Machine-learning estimates, not calculations

With surrogate r2SCAN, we obtain for interstitial Cd diffusion in HfZrO4 (Pc) (ordered ferroelectric, charge 0) a migration barrier of 1.46 eV.
With ML-HSE06, we obtain for a complex of the N monovacancy and one Hf atom in place of a host Si atom at nearest-neighbour separation in beta-Si3N4 (remark: shallow levels aren't counted) a location of ε(+1/0) above the valence band edge of 2.33 eV.